Calculated results with some random noise added

crystal, space group, system, functional, result
monoclinic HfO2, No. 14, Zr-W pair (Zr_Hf–W_Hf), approximate DFT-HSE06, binding energy (positive if they attract) (W_Hf(-1) + Zr_Hf(0) → W_Hf–Zr_Hf(-1)) -0.18 eV
InGaZnO4, No. 10, "W-Li pair (W_In–Li_Zn), ordered alloy structure", approximate DFT-HSE06, binding energy (positive if they attract) (Li_Zn(-1) + W_In(+1) → Li_Zn–W_In(0)) 0.45 eV